Output of a DFT surrogate for possibly hypothetical materials (not first-principles results).

ML-r2SCAN+rVV10 predicts that CoAl(110) on Ta-ended TaN(10−11) (tungsten carbide structure) (remark: this method failed a lab check) has a work of separation (WoS) of 4.0 J m-2.

ML-HSE06 with spin–orbit coupling predicts that GaP0.1875As0.8125/Al0.75In0.25P, pseudomorphic on GaAs0.3125P0.6875(001) (remark: this method failed a lab check) has an Ev(GaAs0.8125P0.1875) - Ev(In0.25Al0.75P) of 0.9 eV.

ML-r2SCAN meta-GGA predicts that TiMnIr2 (P4/mmm) has an estimated band gap Eg of 0.0 eV.

ML-r2SCAN+rVV10 predicts that a Fm-3m Ag (111)/Pbcn CaNb2O6 (010) stack (remark: this method failed a lab check) has a work of interfacial separation of 0.7 J m-2.

ML-r2SCAN+rVV10 predicts that C22H13F (P2_1) has a conduction-band effective mass of 6 m_e.

ML-r2SCAN+rVV10 with HSE06 band edges predicts that MoTe2 monolayer/Hf (0001) (remark: this method failed a lab check) has a ΦBn of 0.6 eV.

ML-r2SCAN meta-GGA predicts that a-SiO2/(Al,Ba)Ox/a-HfO2 (Al:Ba = 75:25 in the interlayer) (remark: a learned potential made the glass; this method failed a lab check; the HfO2 is largely crystalline) has a ΔVt of -0.40 V.

ML-r2SCAN meta-GGA predicts that CdLu on amorphous HfO2 (remark: a learned potential made the glass; this method failed a lab check) has an eWF of 3.3 eV.

ML-r2SCAN+rVV10 predicts that the BiRaLi (210) surface (Pnma) has an E_surf of 0.6 J m-2.

ML-r2SCAN+rVV10 predicts that Ga2InN3 (Cmc2_1) has an estimated band gap Eg of 1.4 eV.

ML-r2SCAN+rVV10 gives AgGe2As3 (Cc) a formation enthalpy of 0.0 eV/atom.

ML-r2SCAN+rVV10 predicts that a Fm-3m Ag (100)/P6/mmm LaGa2 (10-11) stack (remark: this method failed a lab check) has a work of interfacial separation of 1.9 J m-2.

ML-r2SCAN+rVV10 gives the LuSiSe2 (0001) surface (R-3m) an E_surf of 0.1 J m-2.

ML-r2SCAN with HSE06's shift predicts that non-crystalline AlMgON (32.3 at.% Al, 12 at.% Mg, 46.2 at.% O and 9.5 at.% N) (remark: a learned potential made the glass; this method failed a lab check) has an estimated Tauc band gap of 4.5 eV.

ML-r2SCAN+rVV10 gives C2H9AsN4O4S (P-1) an estimated band gap Eg of 3.7 eV.

ML-r2SCAN+rVV10 predicts that amorphous As43Sb24Se33 (remark: a learned potential made the glass) has an energy of formation from the elements of 0.0 eV/atom.